Estimates from a network trained on simulations for real and hypothetical materials

crystal  symmetry  method  remark  result
C₄H₅O₂N₃  P2₁  ML-r2SCAN+rVV10  -  mean electron mass 5 electron masses
SrHgAs2O7  P-1  ML-r²SCAN  -  electronic permittivity by r2SCAN 3.5
Sc₂AuSi₂  P4/mbm  ML-r²SCAN  -  shear modulus 75 GPa
MgLiPt₂Sb₂  P2₁/m  ML-r2SCAN+rVV10  -  estimated band gap 0.0 eV
V₂NiH₆  C2/m  ML-r²SCAN  -  resistivity at 300 K 42 μΩ cm
amorphous Ga9Ge12Te46Se33  -  an ML model of a learned potential  -  density 5.0 g/cm³
AlB2-type YbSi₂(101̄1) with a tetragonal InGaP₂(100) [zincblende (110)] overlayer  -  ML-r2SCAN+rVV10  this method failed a lab check  work of separation 1.2 J/m²
amorphous Ge₆₃N₃₇  -  ML-r²SCAN  a learned potential made the glass  formation energy 0.0 eV/atom